Ti (0001) on a NiSi (011) substrate was studied in ML-r²SCAN+rVV10 (remark: this method failed a lab check), where its work of separation equals 4.3 J/m².
the amorphous HfO2–AuNb interface, interfacial oxygen 4.5 nm⁻² was studied in ML-r2SCAN (remark: a learned potential made the glass), where its unrelaxed work of separation equals 3.2 J/m².
Within ML-r²SCAN+rVV10, hexagonal Li2RbGeAs in No. 189 is found to have a bulk modulus of 26 GPa.
orthorhombic Cr2TiB4 in No. 71 was studied in ML-r2SCAN, where its formation energy equals -0.6 eV per atom.
the orthorhombic VRbO2F2(010) surface in No. 57 was studied in ML-r2SCAN, where its surface energy equals 0.2 J/m².
monoclinic ordered Mg2Hf0.125Ti0.875O4 in No. 5 was studied in ML-r2SCAN, where its bulk modulus equals 149 GPa.
Within ML-r2SCAN, the orthorhombic Hf3Co(100) surface in No. 64 is found to have a work function of 3.6 eV.
Within an ML model of a dielectric-dependent hybrid + SOC, the β-Al0.75In0.5Ga0.75O3–β-AlGaO3 heterointerface grown on β-Ga2O3(001) (remark: this method failed a lab check) is found to have a hole barrier from the first layer into the second of 0.2 eV.